Task: estimate the ML-r2SCAN+rVV10 on a learned potential's paths result for La vacancy (V_La) diffusion in Ac3LaSe6 (space group P2_1/m) (ion charge: 3, path: the easiest).
Answer: migration energy 1.59 eV

Task: estimate the ML-r2SCAN on a learned potential's paths result for Mg vacancy (V_Mg) diffusion in MgO3Zr (space group R-3) (ion charge: 2, path: the easiest).
Answer: migration energy 1.55 eV

Task: estimate the ML-r2SCAN on a learned potential's paths result for O migration by the vacancy mechanism in GeRu7O16 (space group Immm) (path: the easiest).
Answer: migration energy 1.56 eV

Task: estimate the ML-r2SCAN on a learned potential's paths result for Cu vacancy (V_Cu) diffusion in Cu2GeS3 (space group Imm2) (path: the easiest).
Answer: migration energy 0.81 eV

Task: estimate the ML-HSE06 on a learned potential's paths result for O migration by the vacancy mechanism in Ba2Ta2TeO10 (space group Pbca) (charge: -2, path: the easiest).
Answer: migration energy 0.88 eV

Task: estimate the ML-HSE06 on a learned potential's paths result for Al migration by the interstitial mechanism in In3AlP4 (space group I-42m) (charge: 3, path: the easiest).
Answer: migration energy 1.59 eV

Q: What does ML-r2SCAN on a learned potential's paths give for diffusion of interstitial Cu in Cu2In16La4Os5Si7 (space group P4/mmm) (path: the easiest)?
A: The migration energy is 0.73 eV.

Q: What does ML-r2SCAN on a learned potential's paths give for C vacancy (V_C) diffusion in CTi (space group Fm-3m) (path: the easiest)?
A: The migration energy is 4.39 eV.

Task: estimate the ML-HSE06 on a learned potential's paths result for diffusion of interstitial Ag in AgLaSe2 (space group I-42d) (ion charge: 1, path: the easiest).
Answer: migration energy 0.10 eV

Task: estimate the ML-r2SCAN on a learned potential's paths result for diffusion of interstitial Th in BiCu2Te8Th2Y (space group P2/m) (ion charge: 1, path: the easiest).
Answer: migration energy 1.35 eV

Task: estimate the ML-HSE06 on a learned potential's paths result for P migration by the vacancy mechanism in ScP5O14 (space group Pnma) (charge: 2, path: the easiest).
Answer: migration energy 1.94 eV

Task: estimate the ML-r2SCAN+U on a learned potential's paths result for diffusion of interstitial Ni in NiO3Ti (space group R-3) (ion charge: 2, path: the easiest).
Answer: migration energy 2.49 eV

Task: estimate the ML-HSE06 on a learned potential's paths result for Na migration by the vacancy mechanism in KNa3Tb4S8 (space group Aem2) (charge: 2, path: the easiest).
Answer: migration energy 0.88 eV

Q: What does ML-HSE06 on a learned potential's paths give for Mg migration by the vacancy mechanism in MgSiN2 (space group Pna21) (charge: 2, path: the easiest)?
A: The migration energy is 0.62 eV.

Q: What does ML-HSE06 on a learned potential's paths give for diffusion of interstitial Li in KLiS (space group P4/nmm) (ion charge: 1, path: the easiest)?
A: The migration energy is 0.38 eV.

Q: What does ML-r2SCAN on a learned potential's paths give for diffusion of interstitial B in B2Mo2Rh (space group Immm) (path: the easiest)?
A: The migration energy is 1.30 eV.

Task: estimate the ML-r2SCAN on a learned potential's paths result for Po vacancy (V_Po) diffusion in PoSe (space group F-43m) (ion charge: 2, path: the easiest).
Answer: migration energy 0.48 eV

Q: What does ML-r2SCAN+rVV10 on a learned potential's paths give for Ru vacancy (V_Ru) diffusion in Be2H6Ru (space group C2/m) (ion charge: 2, path: the easiest)?
A: The migration energy is 2.32 eV.

Task: estimate the ML-r2SCAN on a learned potential's paths result for diffusion of interstitial F in F2Ra (space group I-43m) (ion charge: -1, path: the easiest).
Answer: migration energy 0.34 eV

Q: What does ML-r2SCAN on a learned potential's paths give for Ni vacancy (V_Ni) diffusion in MnNi9Sc2 (space group P4/mmm) (path: the easiest)?
A: The migration energy is 1.22 eV.

Q: What does ML-r2SCAN on a learned potential's paths give for Y migration by the vacancy mechanism in K2YScO4 (space group R-3m) (charge: 2, path: the easiest)?
A: The migration energy is 2.59 eV.

Q: What does ML-HSE06 on a learned potential's paths give for Ra migration by the vacancy mechanism in Ra5As4O15 (space group P-3m1) (charge: 2, path: the easiest)?
A: The migration energy is 1.10 eV.

Q: What does ML-HSE06 on a learned potential's paths give for O migration by the vacancy mechanism in SrNb2O6 (space group C2221) (charge: -2, path: the easiest)?
A: The migration energy is 0.87 eV.

Task: estimate the ML-r2SCAN+rVV10 on a learned potential's paths result for Ca vacancy (V_Ca) diffusion in AsCaRh (space group P6_3/mmc) (path: the easiest).
Answer: migration energy 1.36 eV

Task: estimate the ML-HSE06 on a learned potential's paths result for diffusion of interstitial Si in Ge5SiSn (space group Cc) (path: the easiest).
Answer: migration energy 0.56 eV

Q: What does ML-HSE06 on a learned potential's paths give for diffusion of interstitial Y in CuO8Y3Zr3 (space group P-1) (ion charge: 1, path: the easiest)?
A: The migration energy is 2.12 eV.

Q: What does ML-HSE06 on a learned potential's paths give for Bi vacancy (V_Bi) diffusion in BaBiFSe2 (space group P4/nmm) (ion charge: 2, path: the easiest)?
A: The migration energy is 0.76 eV.

Q: What does ML-r2SCAN on a learned potential's paths give for Mn vacancy (V_Mn) diffusion in MnPRh (space group Pnma) (path: the easiest)?
A: The migration energy is 1.40 eV.

Task: estimate the ML-r2SCAN on a learned potential's paths result for N migration by the vacancy mechanism in TiTaN2 (space group P63/mmc) (path: the easiest).
Answer: migration energy 3.18 eV

Q: What does ML-HSE06 on a learned potential's paths give for diffusion of interstitial Ag in Ag3S4Ta (space group I-43m) (ion charge: 1, path: the easiest)?
A: The migration energy is 0.13 eV.

Q: What does ML-r2SCAN on a learned potential's paths give for Zn vacancy (V_Zn) diffusion in Bi2O5Zn2 (space group P2_1/c) (ion charge: 2, path: the easiest)?
A: The migration energy is 1.16 eV.

Task: estimate the ML-r2SCAN on a learned potential's paths result for Cu vacancy (V_Cu) diffusion in Cu2GaScTe4 (space group I-4) (ion charge: 1, path: the easiest).
Answer: migration energy 0.68 eV